Surrogate-model predictions

ML-r2SCAN+rVV10 predicts that a film of hexagonal HfB$_2$(10-11) on rhombohedral B$_6$P(10-11) (remark: this method failed a lab check: work of separation) has a work of separation of 2.91 J/m².